A fitted model's guesses for materials that may not exist (not simulated directly).

Cl$_{3}$FK$_{2}$Ni (space group Immm)
functional: ML-r2SCAN+U
CBM effective mass: 5.4 m₀

Hf$_{2}$La$_{3}$O$_{14}$SbZn$_{3}$ (space group P321)
functional: ML-r²SCAN
CBM effective mass: 0.54 m₀

DyHO$_{5}$W (space group P2$_{1}$/c)
functional: ML-r²SCAN
CBM effective mass: 3.4 m₀

Gd$_{2}$S$_{2}$Se (space group P$\bar{3}$m1)
functional: ML-HSE06 with spin-orbit coupling where it matters, over all directions
CBM effective mass: 0.88 m₀

CaCl$_{9}$Ge$_{2}$Rb$_{3}$ (space group P$\bar{3}$m1)
functional: ML-r2SCAN+rVV10
CBM effective mass: 0.57 m₀

C$_{5}$H$_{4}$Cl$_{2}$Cu$_{3}$N$_{3}$ (space group C2)
functional: ML-r2SCAN+rVV10
CBM effective mass: 4.3 m₀

strontium indium tantalum oxide (Sr$_{2}$InTaO$_{6}$) (space group Cm)
functional: ML-r²SCAN
CBM effective mass: 0.62 m₀

cobalt manganese oxide (CoMn$_{3}$O$_{8}$) (space group P6$_{3}$mc)
functional: ML-r2SCAN+U
CBM effective mass: 7.1 m₀

Tl2GeTe4 (space group Pnma)
functional: ML-r2SCAN+rVV10
CBM effective mass: 0.38 m₀

BeGa$_{2}$GeO$_{9}$Pr$_{2}$ (space group P2$_{1}$)
functional: ML-r²SCAN
CBM effective mass: 0.45 m₀

As$_{3}$CuO$_{12}$Th$_{2}$ (space group C2/c)
functional: ML-r²SCAN
CBM effective mass: 0.61 m₀

strontium indium niobium oxide (Sr$_{4}$InNbO$_{8}$) (space group Cmmm)
functional: ML-r2SCAN+U
CBM effective mass: 1.39 m₀

Ba2MgSnS5 (space group Cmc21)
functional: ML-r2SCAN+rVV10
CBM effective mass: 0.33 m₀

N12H10Br2S2 (space group P21)
functional: ML-r2SCAN+rVV10
CBM effective mass: 4.3 m₀

praseodymium manganese tungsten oxide (Pr$_{2}$MnW$_{2}$O$_{8}$) (space group P2$_{1}$/c)
functional: ML-r2SCAN+U
CBM effective mass: 4.6 m₀

C$_{12}$H$_{28}$N$_{6}$PdS$_{2}$ (space group P$\bar{1}$)
functional: ML-r2SCAN+rVV10
CBM effective mass: 9.0 m₀